compound; space group; method; predicted Eg^dir [eV]
triclinic Na2Ca3Si3O10; P-1; ML-DFT (r2SCAN); 5.2
Cs2CrSiN4; F-43m; ML-DFT (r2SCAN); 1.3
triclinic C28H32CdCl2O4P2Te4; P-1; ML-hybrid DFT (HSE06); 2.7
triclinic C12H12SbCl3N2; P-1; ML-r2SCAN+rVV10; 3.1
monoclinic C9H9B3O5; P2_1; ML-hybrid DFT (HSE06); 4.5
K2TlCr3O6; C2/m; ML-hybrid DFT (HSE06); 2.8
monoclinic Ge2MoO7; Pc; ML-r2SCAN+rVV10; 2.5
rhombohedral CoTl7Cl12; R-3; ML-hybrid DFT (HSE06); 2.7
trigonal CsFr3K2As2; P3m1; ML-hybrid DFT (HSE06); 0.5
MnCO3; R-3c; ML-hybrid DFT (HSE06); 5.6
trigonal AlSb3F18; P-3; ML-r2SCAN+rVV10; 5.2
NaLaSiS4; P21; ML-DFT (r2SCAN); 3.2
monoclinic Tl3Ba2NpS6; C2/m; ML-r2SCAN+rVV10; 0.7
tetragonal Sb2OTe2; P4/nmm; ML-hybrid DFT (HSE06); 0.3
rhombohedral Sr2SN; R-3m; ML-hybrid DFT (HSE06); 1.9
TaO2Cl; Pnma; ML-hybrid DFT (HSE06); 4.1